Surrogate-model predictions

1. monoclinic hafnium(IV) oxide in P2₁/c, F_O–P_Hf pair: ML-predicted HSE06 hybrid DFT (remark: shallow levels aren't counted) transition level ε(2-/0) measured from the VBM 4.76 eV